Machine-learning estimates, not calculations

surrogate r²SCAN+rVV10 gives the TaS2(0001)/SrTiN2(001) interface (remark: this method failed a lab check: work of separation) a work of separation of 1.09 J/m².
surrogate r²SCAN+rVV10 predicts that the LaSb(100)/FeF2(110) interface (remark: this method failed a lab check: work of separation) has a work of separation of 1.14 J/m².
surrogate r²SCAN+rVV10 predicts that the Ir3Si(101)/Ta2AlC(0001) interface has a work of separation of 6.57 J/m².
surrogate r²SCAN+rVV10 gives fluorite-type SrF2(111) covered by K(110) (remark: this method failed a lab check: a work of adhesion's change between two substrates) a work of separation of 0.28 J/m².
surrogate r²SCAN+rVV10 predicts that the Ti2AlC(0001)/Cr2AlC(0001) interface has a work of separation of 4.99 J/m².
surrogate r²SCAN+rVV10 predicts that the SrAg5(10-10)/Cr3C2(001) interface has a work of separation of 2.35 J/m².
surrogate r²SCAN+rVV10 predicts that the PdCu3(100)/CaSe(100) interface (remark: this method failed a lab check: work of separation) has a work of separation of 1.21 J/m².
surrogate r²SCAN+rVV10 predicts that Sb(0001) on VN(110) (rock salt structure) (remark: this method has passed no lab check, and failed one on pairs that react) has a work of separation of 1.26 J/m².